These calculated values have been blurred a little, so none is exact

When a vacancy of O next to a vacancy of O in HfSiO4 (space group I41/amd) is calculated with approximate HSE06, the binding energy (positive if they attract) (v_O(-2) + v_O(-1) → v_O–v_O(-3)) is -0.12 eV.